Neural-network predictions

ML-r2SCAN+rVV10, averaged at 300 K gives BaY2Se4 (space group #62) an avg. m_h* of 0.8 mₑ.
ML-r2SCAN+U gives Mo2O2(PO4)(P2O7) (space group #14) a hole effective mass m_h* of 7 mₑ.